Predictions of a model fitted to DFT:

[ML-r2SCAN with HSE06's shift] a-Zr–Ge–O (20.7 at.% Zr, 12.7 at.% Ge and 66.7 at.% O) (remark: a learned potential made the glass; this method failed a lab check): estimated Eg (Tauc) = 5.16 eV
[ML-r2SCAN with HSE06's shift] a-Ga–Bi–Ge–Si–O (14.4 at.% Ga, 12.9 at.% Bi, 6.4 at.% Ge, 4.2 at.% Si and 62.1 at.% O) (remark: a learned potential made the glass; this method failed a lab check): estimated Eg (Tauc) = 3.94 eV
[ML-r2SCAN with HSE06's shift] a-TiGeAsSb (atomic ratio Ti:Ge:As:Sb = 56:24:16:4) (remark: a learned potential made the glass; this method failed a lab check): estimated Eg (Tauc) = 2.64 eV
[ML-r2SCAN with HSE06's shift] a-Al–Hf–O–N (20.5 at.% Al, 18.2 at.% Hf, 49.7 at.% O and 11.6 at.% N) (remark: a learned potential made the glass; this method failed a lab check): estimated Eg (Tauc) = 4.37 eV